Approximate values: calculated results with some random noise added.

Within approximate r²SCAN+rVV10, the unrelaxed work of separation W_sep for single-layer PbI2/W(111) comes to 0.68 J m⁻².
The unrelaxed work of separation W_sep that approximate r²SCAN+rVV10 assigns to single-layer GaS/Sb(01-12) is about 0.08 J m⁻².
Evaluating the unrelaxed work of separation W_sep for single-layer PtSe2/Ag(100) with approximate r²SCAN+rVV10 gives 1.2 J m⁻².
The unrelaxed work of separation that approximate r²SCAN assigns to the Re3Ir–amorphous SiO2 interface (remark: a learned potential made the glass) is about 0.8 J m⁻².
Turning to the largely disordered HfPt–amorphous HfSiO4 interface, with 7 O/nm² at the interface (remark: a learned potential made the glass), the approximate r²SCAN unrelaxed work of separation amounts to about 2.53 J m⁻².
